# Estimates from a network trained on simulations for possibly hypothetical materials

[ML-r²SCAN] PaAsTe in P4/nmm: heat of formation = -1.08 eV atom⁻¹
[ML-r²SCAN] Ag9Ge3IrBrO12 in P1: heat of formation = -0.78 eV atom⁻¹
[ML-r2SCAN+U] Cs2CuO2 in Immm: heat of formation = -1.12 eV atom⁻¹
[ML-r2SCAN+rVV10] Cs2TaNbTl2F12 in C2/c: heat of formation = -3.10 eV atom⁻¹
[ML-r²SCAN] Sr6PtAg2N in P21/c: heat of formation = -0.47 eV atom⁻¹
[ML-HSE] CsSb3O8 in Immm: heat of formation = -1.43 eV atom⁻¹
[ML-HSE] ordered GeBr1.5Cl0.5 in C2/m: heat of formation = -0.62 eV atom⁻¹
[ML-r²SCAN] V2NiRuPt2Rh2 in Pmmm: heat of formation = -0.38 eV atom⁻¹
[ML-r²SCAN] Co5Ge3 in Cmmm: heat of formation = 0.04 eV atom⁻¹
[ML-r²SCAN] VSnMn in P3m1: heat of formation = -0.06 eV atom⁻¹
[ML-r²SCAN] ScCuSn2Ge2 in Pmma: heat of formation = -0.21 eV atom⁻¹
[ML-vdW-DF-cx] LiBeN in P4/nmm: heat of formation = -0.96 eV atom⁻¹